FeIn2MgSi3Se11(011) surface (P1) (from the bulk band edges) was studied in ML-r2SCAN+rVV10, where its valence band maximum below the vacuum level equals 5.7 eV. Hf3PSe3(110) surface (Pm-3m) was studied in ML-r2SCAN+rVV10, where its surface energy equals 0.9 J m-2.